Q: What does ML-r2SCAN meta-GGA give for hexagonal TiSnLa (P6₃/mmc, hexagonal)?
A: The single-crystal elastic constant C44 is 44.7 GPa.

Q: What does ML-r²SCAN+rVV10 shifted to the HSE06 gap give for triclinic Te₉H₁₀Br₂V₂O₃ (P1̄, triclinic)?
A: The V_d is 7.0.